formula & symmetry & system & functional & remark & result \\
\hline
Li in Ti at 700 K & - & - & ML-r²SCAN & - & free energy of segregation to grain boundaries -0.2 eV \\
Ge₃SbRu₁₂ & #42 & - & ML-r²SCAN & - & predicted band gap 0.0 eV \\
amorphous SiO₂-CaO-TiO₂-Al₂O₃ (20.6 mol% CaO, 10.3 mol% TiO₂ and 3.1 mol% Al₂O₃, balance SiO₂) & - & - & ML-r²SCAN with HSE06's shift & a learned potential made the glass; this method failed a lab check & predicted Tauc gap 4.7 eV \\
MoTa₂SnCa₂O₁₂ & #143 & - & ML-HSE06 & without LO-TO splitting & highest zone-center phonon frequency 842 cm-1 \\
GaSe(0001) (P6₃/mmc) on SrMoO₄(001) (I4₁/a), coincidence cell 2 & - & - & ML-r²SCAN+rVV10 with HSE06 band edges & - & valence offset (film less substrate) 2.7 eV \\
BaHf₀.₅Ge₀.₅O₃/BaSn₀.₅Ti₀.₅O₃ interface grown on GdScO₃(001) & - & - & an ML model of a dielectric-dependent hybrid + spin-orbit coupling & this method failed a lab check & electron barrier from the first layer into the second -1.3 eV \\
NiAl(110) on In2O3(0001) (corundum structure) & - & - & ML-r²SCAN+rVV10 with HSE06 band edges & - & electron barrier -0.6 eV \\
PtAgPS₂ & #36 & at 300 kelvin & ML-r²SCAN & - & isotopically pure lattice thermal conductivity 2.1 W/(m K) \\
ScNi/AlN(0001) interface & - & - & ML-r²SCAN & - & interface energy 1.5 J/m² \\
NdS(100) (Fm-3m)/Y₂O₃(110) (Ia-3) junction & - & - & ML-r²SCAN+rVV10 & this method failed a lab check & work of separation 1.0 J/m² \\
HfPd₃/GaSb(110) interface & - & - & ML-r²SCAN & - & interface energy 0.9 J/m² \\
W₆Sn₄InTm₃ & #11 & - & ML-r²SCAN & - & shear modulus 58 GPa \\
CuIn₄Sc₅Y₂ & #190 & - & ML-r²SCAN & - & plasma frequency 1.8 eV \\
La6Rh3V & P21/m & - & ML-r²SCAN+rVV10 & - & bulk modulus 46 GPa \\
YBiO₃(010) & #62 & - & ML-r²SCAN & - & ionization energy 4.9 eV \\
WIr₃/Si(100) interface, with Al segregated at the interface & - & - & ML-r²SCAN with HSE06 band edges & this method failed a lab check & electron barrier 0.6 eV \\
Tl₂ScFr₃S₄ & #8 & - & ML-r²SCAN+rVV10 & without LO-TO splitting & highest zone-center phonon frequency 357 cm-1 \\
Pd₁₀Mn₉Sb₈(11-2) & #8 & - & ML-r²SCAN & - & surface energy 0.9 J/m2 \\
columbite-type Nb₂NiO₆ & - & Nbᵢ & ML-HSE06 & further charges may be stable & transition level above valence band (0/-1) 3.8 eV \\
AlNi₅Sc & #123 & - & ML-r²SCAN & - & formation energy -0.3 eV/atom \\
MoSi₂/CdZnTe₂(001) interface & - & - & ML-r²SCAN & - & interface energy 2.0 J/m² \\
LaTaVGe2 & I-4m2 & Ge and V on each other's sites, charge: 0 & ML-r²SCAN & - & energy to exchange two nearby atoms 2.0 eV \\
Mg₉Y₁₈Cs₄Ge₃Se₄₄(41-50) & #143 & - & ML-r²SCAN & - & surface energy 0.5 J/m2 \\
amorphous TiO₂-Ta₂O₅-TeO₂-Bi₂O₃ (33.5 mol% TeO₂, 17.4 mol% Ta₂O₅ and 11.6 mol% Bi₂O₃, balance TiO₂) & - & - & ML-r²SCAN & a learned potential made the glass & static dielectric constant 24 \\